Approximate values from a learned model for real and hypothetical materials.

We ran ML-r²SCAN on tetragonal Y$_5$Cu$_4$Ag [#123] and found that its interband contribution to ε$_2$ at 5 eV is 7.54.
We ran ML-r²SCAN on NbRhZn2 [Pmmn] and found that its interband contribution to ε$_2$ at 5 eV is 10.4.
We ran ML-r²SCAN on ZnPGa4 [P-3] and found that its interband contribution to ε$_2$ at 5 eV is 5.42.
When tetragonal YAg [#129] is calculated with ML-r²SCAN, the interband contribution to ε$_2$ at 5 eV is 4.83.
When Y2Rh5Co2Bi [P4/mmm] is calculated with ML-r²SCAN, the interband contribution to ε$_2$ at 5 eV is 9.0.
We ran ML-r²SCAN on tetragonal SrAgGa$_3$ [#119] and found that its interband contribution to ε$_2$ at 5 eV is 5.43.
We ran ML-r²SCAN on cubic YAu$_2$In [#225] and found that its interband contribution to ε$_2$ at 5 eV is 7.05.
When tetragonal Cu$_3$Ni$_4$IrOsPt$_3$ [#129] is calculated with ML-r²SCAN, the interband contribution to ε$_2$ at 5 eV is 5.53.
When Ba2CuPo2F2 [P-4m2] is calculated with ML-r²SCAN+rVV10, the interband contribution to ε$_2$ at 5 eV is 4.98.
We ran ML-r²SCAN on tetragonal Ca$_2$Sc$_4$Ga$_3$Ge [#115] and found that its interband contribution to ε$_2$ at 5 eV is 7.01.
When Sr2Ag3InV4 [P-4m2] is calculated with ML-r²SCAN, the interband contribution to ε$_2$ at 5 eV is 4.69.
We ran ML-r²SCAN on hexagonal CaVGe$_3$ [#194] and found that its interband contribution to ε$_2$ at 5 eV is 10.6.
When hexagonal Nb$_3$CuC$_2$ [#194] is calculated with ML-r²SCAN, the interband contribution to ε$_2$ at 5 eV is 10.6.
We ran ML-r²SCAN on orthorhombic Hf$_2$VCo$_2$ [#71] and found that its interband contribution to ε$_2$ at 5 eV is 8.8.
When ZrHf3V8 [P3m1] is calculated with ML-r²SCAN, the interband contribution to ε$_2$ at 5 eV is 8.7.
When orthorhombic ThRu$_2$Ga$_2$ [#70] is calculated with ML-r²SCAN, the interband contribution to ε$_2$ at 5 eV is 9.6.
When monoclinic Pd$_3$Ag$_2$Ga$_8$ [#10] is calculated with ML-r²SCAN, the interband contribution to ε$_2$ at 5 eV is 5.57.
We ran ML-r²SCAN on monoclinic SrAg$_2$Sn$_3$ [#12] and found that its interband contribution to ε$_2$ at 5 eV is 4.23.
When Sr2ZrIrS6 [Fm-3m] is calculated with ML-r²SCAN, the interband contribution to ε$_2$ at 5 eV is 7.43.
We ran ML-r²SCAN on tetragonal Y$_5$GaS$_4$ [#87] and found that its interband contribution to ε$_2$ at 5 eV is 4.75.
We ran ML-r²SCAN+rVV10 on orthorhombic In$_2$Si$_2$Bi$_3$ [#65] and found that its interband contribution to ε$_2$ at 5 eV is 3.62.
We ran ML-r²SCAN on cubic MgIrCuZn [#216] and found that its interband contribution to ε$_2$ at 5 eV is 5.67.
When orthorhombic YbNiLa [#62] is calculated with ML-r²SCAN, the interband contribution to ε$_2$ at 5 eV is 4.85.
We ran ML-r²SCAN on orthorhombic C$_5$Pt$_6$ [#65] and found that its interband contribution to ε$_2$ at 5 eV is 7.93.
When orthorhombic Ca$_3$ZnAl [#63] is calculated with ML-r²SCAN, the interband contribution to ε$_2$ at 5 eV is 3.32.
When NbCrAl2 [Fm-3m] is calculated with ML-r²SCAN, the interband contribution to ε$_2$ at 5 eV is 9.6.
We ran ML-r²SCAN on orthorhombic MgTi$_2$Al [#65] and found that its interband contribution to ε$_2$ at 5 eV is 7.20.
When hexagonal GeCoW [#194] is calculated with ML-r²SCAN, the interband contribution to ε$_2$ at 5 eV is 13.7.
We ran ML-r²SCAN on tetragonal SrNi$_4$Zn$_8$ [#139] and found that its interband contribution to ε$_2$ at 5 eV is 5.26.
When AgBiSn2Te4 [P2/m] is calculated with ML-r²SCAN+rVV10, the interband contribution to ε$_2$ at 5 eV is 3.02.
When hexagonal Ba$_2$Ca$_5$Ag$_{10}$Rh$_2$ [#193] is calculated with ML-r²SCAN, the interband contribution to ε$_2$ at 5 eV is 3.51.
We ran ML-r²SCAN on cubic MgN [#221] and found that its interband contribution to ε$_2$ at 5 eV is 2.13.